# Neural-network predictions for materials that may not exist

hexagonal BaCa₃O₄ (P6̄2c) | ML-r2SCAN | vibrational free energy (100 K) 45.8 meV/atom